interface of indium phosphide with aluminum antimonide, pseudomorphic on GaAs0.3125Sb0.6875(110) by ML-HSE06 with spin–orbit coupling (remark: this method failed a lab check) → conduction band discontinuity ΔE_c (positive if higher in the second layer) 0.69 eV
hexagonal Pd6Ge2P (P-62m, #189) by ML-r²SCAN → E_f -0.52 eV per atom
trigonal Cu2SrGeS4 (P3121, #152), 300 K by ML-r²SCAN → phonon thermal conductivity of the isotopically pure crystal 1.71 W/m-K
NaScS2 (R-3m) by ML-r²SCAN → shear modulus 38.6 GPa
monoclinic Sr2Sb2O2S3 (C2/m, #12), V_{Sr}^0, strontium chemical potential at its upper limit by ML-r²SCAN → E_form 6.54 eV
tetragonal CaSr4O5 (I4/m, #87), N_{Ca} by ML-HSE (remark: further charges may be stable) → charge-state transition level (1+/0) referenced to the VBM 2.08 eV
orthorhombic Al8Cd3Ca3(121) slab (Immm, #71) by ML-r²SCAN → surface energy 0.88 J m⁻²
interface of Ga0.875Al0.125N with In0.125Al0.125Ga0.75N, pseudomorphic on GaN(0001) by ML-HSE06 with spin–orbit coupling (remark: this method failed a lab check) → conduction band discontinuity ΔE_c (positive if higher in the second layer) -0.36 eV